Surrogate-model predictions

- cobalt monosilicide (100) (P2₁3)/hafnium nitride (100) (Fm3̄m) interface: estimated r²SCAN+rVV10 work of separation 3.06 J/m²
- palladium (110) (Fm3̄m)/Pd₃B (001) (Pnma) interface: estimated r²SCAN+rVV10 work of separation 3.15 J/m²
- TlErS₂ (0001) (R3̄m)/zinc sulfide (111)A (F4̄3m) interface: estimated r²SCAN+rVV10 work of separation 0.3 J/m²
- copper zinc germanium selenide (001) (I4̄2m)/barium tungstate (001) (I4₁/a) interface: estimated r²SCAN+rVV10 work of separation 0.56 J/m²
- silver (100) (Fm3̄m)/LaZn (111) (Pm3̄m) interface: estimated r²SCAN+rVV10 work of separation 2.01 J/m²
- Pb(001) on Sr2TiO4(001) (K2NiF4 structure): estimated r²SCAN+rVV10 (remark: this method failed a lab check: a work of adhesion's change between two substrates) work of separation 0.45 J/m²
- Cmmm Nb5B6(010) on C2/m TaAs2(20-1): estimated r²SCAN+rVV10 work of separation 3.68 J/m²
- nickel monoaluminide (110)–beryllium aluminate (101) interface: estimated r²SCAN+rVV10 (remark: this method failed a lab check: a work of adhesion's change between two substrates) work of separation 1.1 J/m²
- molybdenum digermanide (101) (Pnma)/hafnium oxide (100) (P4₂/nmc) interface: estimated r²SCAN+rVV10 (remark: this method failed a lab check: work of separation) work of separation 1.53 J/m²
- tantalum digermanide (0001) (P6₂22)/ruthenium (0001) (P6₃/mmc) interface: estimated r²SCAN+rVV10 work of separation 4.39 J/m²
- TiRu (110) (Pm3̄m)/SrN₆ (001) (Fddd) interface: estimated r²SCAN+rVV10 (remark: this method failed a lab check: work of separation) work of separation 1.9 J/m²
- potassium zinc fluoride (100) (Pm3̄m)/magnesium aluminate (100) (Fd3̄m) interface: estimated r²SCAN+rVV10 work of separation 2.05 J/m²
- tungsten diboride (0001) (P6₃/mmc)/iron(II,III) oxide (111) (Fd3̄m) interface: estimated r²SCAN+rVV10 work of separation 3.6 J/m²
- Al₃Sc (111)–sodium chloride (110) interface: estimated r²SCAN+rVV10 (remark: this method failed a lab check: a work of adhesion's change between two substrates) work of separation 0.44 J/m²
- P6/mmm YbSi2(11-21) on P4/nmm ZrS(001): estimated r²SCAN+rVV10 work of separation 0.97 J/m²
- ruthenium aluminide (111) (Pm3̄m)/palladium diarsenide (111) (Pa3̄) interface: estimated r²SCAN+rVV10 work of separation 4.26 J/m²